# Output of a DFT surrogate for known or invented materials (not first-principles results)

We ran ML-r2SCAN meta-GGA on Ti₃VN₅ (space group Pcca) and found that its shear modulus is 174 GPa.

When orthorhombic BiF₃ (100) on rhombohedral Al₂O₃ (0001) is calculated with ML-r2SCAN+rVV10 (remark: this method failed a lab check), the W_sep is 1.61 J/m2.

We ran ML-HSE06 hybrid DFT on interstitial O (Oᵢ) in Ca₃CdO₄ (space group F4̄3m) (remark: further charges may be stable) and found that its trap level E_t − E_v (1+/0) is 0.56 eV.

We ran ML-r2SCAN meta-GGA on amorphous Zr28La41Ta13Cu18 (remark: a learned potential made the glass) and found that its dens. is 7.50 g/cm^3.

We ran ML-r2SCAN meta-GGA on CaPt₃P₂F₂ (space group P6₃/mmc) and found that its estimated energy gap is 0.00 eV.

When Ag₂ZnGa (space group P4/mmm) is calculated with ML-r2SCAN meta-GGA, the bulk modulus B is 96 GPa.

When the NbCr₂–ZnO (101̄0) interface is calculated with ML-r2SCAN with HSE06 band edges (remark: this method failed a lab check), the n-SBH is -0.10 eV.

When the In₂TcRu (110) surface (space group Fm3̄m) is calculated with ML-RPBE, the RPBE adsorption energy of N is -0.50 eV.

We ran ML-HSE06 hybrid DFT on CaClF (space group P4/nmm) and found that its high-frequency dielectric constant is 2.79.

We ran ML-r2SCAN with HSE06's shift on a-Hf₁₂.₇B₁₂Zr₁₀.₆O₆₄.₇ (remark: a learned potential made the glass; this method failed a lab check) and found that its estimated E_Tauc is 5.43 eV.

When Nb vacancy diffusion in Zr₂Nb₄As₃N₃ (space group C2/c) (path: the easiest) is calculated with ML-r2SCAN on a learned potential's paths, the diffusion energy barrier is 3.30 eV.

We ran ML-r2SCAN meta-GGA on the SrW(SiO₄)₂ (110) surface (space group C2/m) (from the bulk band edges) and found that its valence band maximum below the vacuum level is 7.80 eV.

We ran ML-r2SCAN with HSE06 band edges on a substitutional Ce impurity at the Y site (CeY) in YMo₂SbO₉ (space group C2/c) (remark: further charges may be stable) and found that its trap level E_t − E_v (1+/0) is 2.21 eV.

When Th₂Pd₆Be (space group Fm3̄m) is calculated with ML-r2SCAN meta-GGA, the estimated energy gap is 0.00 eV.

We ran ML-r2SCAN with HSE06 band edges on the Bi–GaN (0001) interface (remark: this method failed a lab check) and found that its n-SBH is 0.67 eV.

We ran ML-r2SCAN meta-GGA on Bi₄V₂O₁₁ (space group P1̄) and found that its conduction-band effective mass is 3.1 m0.

When CsCl-type PrHg (110) on tetragonal VNi₃ (112) is calculated with ML-r2SCAN+rVV10 (remark: this method failed a lab check), the W_sep is 3.01 J/m2.

We ran ML-r2SCAN meta-GGA on K3ScV2Se8 (space group P-1) and found that its ion-clamped dielectric constant (r²SCAN) is 6.39.

When Hf₃Zr₂Ni₂ (space group C2/m) is calculated with ML-r2SCAN meta-GGA, the bulk modulus B is 121 GPa.

When In0.0625Ga0.9375As/In0.3125Ga0.6875Sb on AlAs0.4375Sb0.5625(001) is calculated with ML-HSE06 + SOC (remark: this method failed a lab check), the electron barrier from In₀.₀₆₂₅Ga₀.₉₃₇₅As into In₀.₃₁₂₅Ga₀.₆₈₇₅Sb is 0.60 eV.

When Ra₂ZnTeO₆ (space group P3̄m1) is calculated with ML-HSE06 hybrid DFT, the estimated energy gap is 3.52 eV.

We ran ML-r2SCAN meta-GGA on the KPt₅ (303̄2) surface (space group P6/mmm) and found that its surface energy is 1.38 J/m2.

When the LaSi–AlGaN₂ (0001̄) interface is calculated with ML-r2SCAN meta-GGA, the interface energy is 0.54 J/m2.

When the (10-14) surface of Na2CuSbS4 (space group R-3) is calculated with ML-r2SCAN+rVV10, the surface energy is 0.36 J/m2.